# Machine-learning estimates for possibly hypothetical materials

ML-r²SCAN gives LiTi2Be2Ag11 in P4/mmm a plasma frequency of 3.94 eV.
ML-r²SCAN predicts that YMg2Au4In in R-3m, no. 166 has a plasma frequency of 5.61 eV.
ML-r²SCAN gives LaCoIn2 in Cmcm, no. 63 a plasma frequency of 2.53 eV.
ML-r2SCAN, from the Fermi surface gives TiVGa in P4/nmm a mean plasma frequency of 3.39 eV.
ML-r²SCAN predicts that Au7Sn2Ge2 in C2/m, no. 12 has a plasma frequency of 5.03 eV.
ML-r²SCAN predicts that Ba4PdAu in P4/mmm has a plasma frequency of 2.74 eV.
ML-r²SCAN predicts that Ag4Zn4Ir in I4/mmm, no. 139 has a plasma frequency of 6.06 eV.
ML-r2SCAN+rVV10 predicts that Th6AsS4 in C2/m has a plasma frequency of 3.10 eV.
ML-r²SCAN predicts that La2Pt9Al16 in Pmm2, no. 25 has a plasma frequency of 3.84 eV.
ML-r²SCAN predicts that BaPt3Si in P4mm, no. 99 has a plasma frequency of 3.47 eV.
ML-r²SCAN predicts that La10Mg5Al18Tc12 in P31m, no. 157 has a plasma frequency of 1.54 eV.
ML-r2SCAN+rVV10 gives Sr3Sn5S12 in Ia-3d, no. 230 a plasma frequency of 1.59 eV.
ML-r²SCAN predicts that Sr2Zn4Ag7As4P in P-4m2, no. 115 has a plasma frequency of 2.96 eV.
ML-r²SCAN gives Y2PdPt9 in P4/mmm a plasma frequency of 4.02 eV.
ML-r²SCAN predicts that ordered Ti6Al0.5In0.5CoC2 in P21, no. 4 has a plasma frequency of 1.55 eV.
ML-r²SCAN predicts that V3GeSb2 in Pmmm, no. 47 has a plasma frequency of 2.26 eV.
ML-r²SCAN predicts that CaRhGa6 in P4/mmm, no. 123 has a plasma frequency of 5.64 eV.
ML-r²SCAN predicts that Pd2V3In in F-43m, no. 216 has a plasma frequency of 2.19 eV.
ML-r²SCAN gives AlAgGe2Ru4 in P-1, no. 2 a plasma frequency of 3.51 eV.
ML-r²SCAN gives Zr6AgTe2 in P-62m, no. 189 a plasma frequency of 2.41 eV.
ML-r²SCAN predicts that Rh2Au in C2, no. 5 has a plasma frequency of 5.24 eV.
ML-r²SCAN predicts that Sr3Sc6Al3Ag23 in I-43m has a plasma frequency of 2.65 eV.
ML-r²SCAN gives Ca7Pt2Au2 in Imm2 a plasma frequency of 2.81 eV.
ML-r²SCAN gives Sr2In3Ni4SbPt10 in P-6m2, no. 187 a plasma frequency of 3.18 eV.
ML-r²SCAN predicts that LaNiCuZn in R3m, no. 160 has a plasma frequency of 4.61 eV.
ML-r²SCAN predicts that Mo2CrIr9 in P4/mmm has a plasma frequency of 5.26 eV.
ML-r²SCAN gives Fe6GaGe in Fm-3m, no. 225 a plasma frequency of 4.61 eV.
ML-r²SCAN predicts that Ta4NiIr in I422 has a plasma frequency of 3.38 eV.
ML-r2SCAN+rVV10 predicts that La6SbTe5 in C2/m, no. 12 has a plasma frequency of 3.97 eV.
ML-r²SCAN predicts that Mg2ZrNiCu2Al3 in Amm2 has a plasma frequency of 3.83 eV.
ML-r²SCAN gives ZnIn3N4 in P-43m, no. 215 a plasma energy in r2SCAN of 3.01 eV.
ML-r²SCAN predicts that Ba6Cu5Ge in Cmmm, no. 65 has a plasma frequency of 2.65 eV.